# Values estimated by a neural network for known or invented materials (not first-principles results)

When the W3Nb/a-ZrO2 interface, interfacial oxygen 4.5 nm⁻² is calculated with ML-DFT-r2SCAN (remark: a learned potential made the glass; this method failed a lab check), the effective work function is 4.09 eV.
We ran ML-r²SCAN+U on the (11-20) surface of K2MgSnF6 (space group R3) and found that its surface energy is 0.35 J/m².
When Au3Ga(BrO2)4(BrO3)16(110) surface (space group P-1, No. 2) is calculated with ML-r²SCAN+rVV10, the surface energy is 0.24 J/m².
We ran ML-DFT-r2SCAN on Au(NO3)3 (space group Cc, No. 9) and found that its static dielectric constant is 4.67.